Properties predicted by machine learning for materials that may not exist (not first-principles results).

When the (1 0 0) ScLaO3 surface [Pm-3m] (from the bulk band edges) is calculated with ML-hybrid DFT (HSE06), the ionization potential (IP) is 5.50 eV.

When the (10-10) AlRaAsO5 surface [P3121] (from the bulk band edges) is calculated with ML-DFT (r2SCAN), the ionization potential (IP) is 6.96 eV.

We ran ML-hybrid DFT (HSE06) on the (1 1 1) CaNaI3 surface [Pbcn] (from the bulk band edges) and found that its ionization potential (IP) is 7.04 eV.

We ran ML-r2SCAN+rVV10 on the (001) surface of Rb2AgVTe4 [Fddd] (from the bulk band edges) and found that its ionization potential (IP) is 4.32 eV.

We ran ML-hybrid DFT (HSE06) on the (0 0 1) NpCr2Li3S6 surface [C2/m] (from the bulk band edges) and found that its ionization potential (IP) is 4.01 eV.

We ran ML-DFT (r2SCAN) on the (0 1 0) IrSc2CeO8 surface [Cmmm] (from the bulk band edges) and found that its ionization potential (IP) is 6.67 eV.

We ran ML-hybrid DFT (HSE06) on the (0 1 0) MoMnSc2O6 surface [P21/c] (from the bulk band edges) and found that its ionization potential (IP) is 5.20 eV.

When the (0001) MgCu2SiS4 surface [P-31m] (from the bulk band edges) is calculated with ML-hybrid DFT (HSE06), the ionization potential (IP) is 5.40 eV.

We ran ML-r2SCAN+rVV10 on the (11-20) IrInSe3 surface [R-3] (from the bulk band edges) and found that its ionization potential (IP) is 5.41 eV.

When the (110) surface of CuZnAuF6 [C2/c] (from the bulk band edges) is calculated with ML-DFT (r2SCAN), the ionization potential (IP) is 7.11 eV.

We ran ML-hybrid DFT (HSE06) on the (001) surface of Na2PbUS4 [P2/m] (from the bulk band edges) and found that its ionization potential (IP) is 4.12 eV.

We ran ML-DFT (r2SCAN) on the (100) surface of Li4ScIn3Ge4O16 [Pnma] (from the bulk band edges) and found that its ionization potential (IP) is 7.42 eV.

We ran ML-DFT (r2SCAN) on the (0001) KNO3 surface [R-3c] (from the bulk band edges) and found that its ionization potential (IP) is 5.64 eV.

When the (1 0 0) Tl3Pa2RbK2F16 surface [Cmce] (from the bulk band edges) is calculated with ML-DFT (r2SCAN), the ionization potential (IP) is 6.61 eV.

When the (1 0 0) Nb3AlO9 surface [C2/m] (from the bulk band edges) is calculated with ML-DFT (r2SCAN), the ionization potential (IP) is 8.07 eV.

We ran ML-hybrid DFT (HSE06) on the (0 1 0) ordered AgTe0.5Se0.5S surface [Cc] (from the bulk band edges) and found that its ionization potential (IP) is 6.11 eV.